Estimates, from a fitted model

For each compound: ML-estimated Knoop hardness [GPa]; ML-estimated melting temperature T_m [K]; ML-estimated thermal conductivity λ [W/(cm K)]; ML-estimated bulk modulus [GPa]; ML-estimated average volume per atom [Å³]
Dy1 In1 Ir1 5.2, 1700, 0.13, 117, 20.9
B4 Co5 Er2 Ge4 Sc1 9, 1600, 0.10, 162, 12.96
Fe2AlC 7.8, 1700, 0.18, 180, 10.54
Pt0.7425Zn0.2475Pd0.08Se2 (P-3m1, No. 164) 2.0, 1100, 0.027, 59, 20.7
O7 Yb2 Zr2 14, 2500, 0.025, 182, 12.62
CeHfZrTaN4 18, 2900, 0.13, 232, 12.57
Ge2 Y1 3.2, 1400, 0.14, 76, 20.6
B1 Hf1 Ti1 12, 2100, 0.26, 156, 14.54
Ga4 V1 Y1 4.4, 1400, 0.12, 98, 17.39
PtSb0.4845As0.0855Bi1.35 4.9, 1100, 0.018, 122, 24.2
Cd3La 1.6, 1100, 0.25, 53, 25.1
Mg0.9Cu0.1F2 5.3, 1400, 0.057, 92, 10.87
Ge1 Re1 7.2, 1900, 0.12, 224, 14.80
Ce3Eu 0.26, 880, 0.060, 16.2, 38.4
Cr0.1Ni0.9 1.7, 1600, 0.44, 195, 11.01
Be2 O7 Sb2 (Fd-3m, No. 227) 15, 1700, 0.071, 213, 9.77
CdCu2GeSe3.7S0.3 (I-42m, No. 121) 2.6, 1100, 0.017, 65, 22.7
Pt0.82Ta0.1Al1.0584In0.0216 10, 1800, 0.27, 190, 15.25
Ba2 Si2 Sm1 2.8, 1500, 0.012, 38.9, 31.4
La3Cd2Au6 2.7, 1300, 0.14, 80, 22.8
EuSi 3.9, 1600, 0.047, 54, 25.3
Co1 Sb1 Se1 9, 1300, 0.063, 112, 18.25
Au1 Pb1 Yb2 1.4, 1300, 0.17, 58, 26.0
Hf2Co0.51Sn0.49N 7.1, 2200, 0.16, 189, 15.25